Estimates for ideal, clean interfaces

At the ML-predicted r2SCAN+rVV10 level, F-43m ZnTe(110) on Pnma P2O5(100) shows an ideal work of separation (W_sep) of 0.1 J/m2.

According to ML-predicted r2SCAN+rVV10, Immm LiC(101) on F-43m BeTe(110) has an ideal work of separation (W_sep) of 0.4 J/m2.

According to ML-predicted r2SCAN+rVV10, W2B (101) (CuAl2 type) covered by Au (111) (remark: this method has passed no lab check, and failed one on pairs that react) has a separation work of 3.3 J/m2.

According to ML-predicted r2SCAN+rVV10, a film of tetragonal Mo3B2 (110) on orthorhombic CaPtO3 (001) (remark: this method failed a lab check: work of separation) has an ideal work of separation (W_sep) of 2.4 J/m2.

According to ML-predicted r2SCAN+rVV10, a film of cubic Mo3Si (110) on cubic AgSbF6 (110) (remark: this method failed a lab check: work of separation) has an ideal work of separation (W_sep) of 3.2 J/m2.

According to ML-predicted r2SCAN+rVV10, a film of cubic Co2FeAl (110) on tetragonal Y2BiO2 (001) has an ideal work of separation (W_sep) of 2.9 J/m2.

According to ML-predicted r2SCAN+rVV10, a film of hexagonal Pt2Ge (10-11) on orthorhombic AuSn4 (110) has an ideal work of separation (W_sep) of 2.4 J/m2.

At the ML-predicted r2SCAN+rVV10 level, a film of tetragonal NdOCl (001) on rhombohedral RbLuS2 (10-11) shows an ideal work of separation (W_sep) of 0.3 J/m2.

At the ML-predicted r2SCAN+rVV10 level, a film of tetragonal MnPt (101) on orthorhombic Ir3Si4 (100) shows an ideal work of separation (W_sep) of 3.2 J/m2.

According to ML-predicted r2SCAN+rVV10, P63/mmc Ti3Al(0001) on Fm-3m ZrO2(111) (remark: this method failed a lab check: work of separation) has an ideal work of separation (W_sep) of 2.3 J/m2.

According to ML-predicted r2SCAN+rVV10, P21/c MoO2(010) on P-6m2 WC(10-10) has an ideal work of separation (W_sep) of 1.4 J/m2.

According to ML-predicted r2SCAN+rVV10, a film of cubic BP (100) on cubic AlSb (100) has an ideal work of separation (W_sep) of 2.6 J/m2.

According to ML-predicted r2SCAN+rVV10, a film of cubic BeSe (110) on rhombohedral Ge4As2Te7 (0001) has an ideal work of separation (W_sep) of 0.2 J/m2.

According to ML-predicted r2SCAN+rVV10, a film of tetragonal Sn (110) on hexagonal NiAs (10-10) has an ideal work of separation (W_sep) of 1.4 J/m2.

At the ML-predicted r2SCAN+rVV10 level, C2/m NbAs2(20-1) on Fm-3m Ni(100) shows an ideal work of separation (W_sep) of 3.3 J/m2.

According to ML-predicted r2SCAN+rVV10, R-3c Ba3W2O9(01-12) on I41/amd TiO2(101) has an ideal work of separation (W_sep) of 0.6 J/m2.

According to ML-predicted r2SCAN+rVV10, a film of tetragonal NbGa3 (001) on tetragonal CuGaSe2 (110) (remark: this method failed a lab check: work of separation) has an ideal work of separation (W_sep) of 1.4 J/m2.

At the ML-predicted r2SCAN+rVV10 level, a film of rhombohedral RbSmSe2 (0001) on tetragonal FeGa3 (111) shows an ideal work of separation (W_sep) of 0.5 J/m2.

According to ML-predicted r2SCAN+rVV10, a film of cubic LuMg (111) on 4H SiC (0001)A (remark: this method failed a lab check: work of separation) has an ideal work of separation (W_sep) of 4.4 J/m2.

According to ML-predicted r2SCAN+rVV10, Pm-3n Nb3Pt(111) on P-3m1 SrZn2P2(0001) (remark: this method failed a lab check: work of separation) has an ideal work of separation (W_sep) of 3 J/m2.

At the ML-predicted r2SCAN+rVV10 level, Fm-3m Co(111) on Pnma NiGe(011) shows an ideal work of separation (W_sep) of 2.9 J/m2.

According to ML-predicted r2SCAN+rVV10, a film of TaN (10-10) [P-6m2] on orthorhombic Ag3Sn (100) has an ideal work of separation (W_sep) of 1 J/m2.

According to ML-predicted r2SCAN+rVV10, P63/mmc CuS(0001) on P63/mcm Zr5Al3C(10-11) has an ideal work of separation (W_sep) of 3.7 J/m2.

At the ML-predicted r2SCAN+rVV10 level, a film of cubic Pd (100) on tetragonal CaHCl (001) (remark: this method failed a lab check: work of separation) shows an ideal work of separation (W_sep) of 0.7 J/m2.

At the ML-predicted r2SCAN+rVV10 level, a film of cubic K (110) on tetragonal Sr2TiO4 (001) (remark: this method failed a lab check: work of separation) shows an ideal work of separation (W_sep) of 0.3 J/m2.

According to ML-predicted r2SCAN+rVV10, TiO2 (101) (anatase structure) covered by CoAl (110) (remark: this method failed a lab check: a work of adhesion's change between two substrates) has a separation work of 1.1 J/m2.

According to ML-predicted r2SCAN+rVV10, a film of orthorhombic V2C (110) on hexagonal Nb3Se4 (10-10) has an ideal work of separation (W_sep) of 2.6 J/m2.

According to ML-predicted r2SCAN+rVV10, a film of tetragonal Gd2BiO2 (101) on orthorhombic FeAl6 (001) has an ideal work of separation (W_sep) of 1.5 J/m2.

According to ML-predicted r2SCAN+rVV10, a film of tetragonal MnAl (001) on hexagonal Os (10-11) has an ideal work of separation (W_sep) of 5.5 J/m2.

At the ML-predicted r2SCAN+rVV10 level, a film of cubic LiZn (100) on tetragonal Zr2Ni (101) shows an ideal work of separation (W_sep) of 2.2 J/m2.

According to ML-predicted r2SCAN+rVV10, B-terminated VB2 (0001) (aluminium diboride type) covered by Al (001) (remark: this method has passed no lab check, and failed one on pairs that react) has a separation work of 3 J/m2.

At the ML-predicted r2SCAN+rVV10 level, a film of hexagonal Tl (0001) on hexagonal BaAgSb (0001) (remark: this method failed a lab check: work of separation) shows an ideal work of separation (W_sep) of 0.9 J/m2.